Within ML-r²SCAN with HSE06 band edges, ZnO(000$\bar{1}$) with an AuSb$_{2}$ overlayer (remark: this method failed a lab check) is found to have an electron Schottky barrier of 0.74 eV.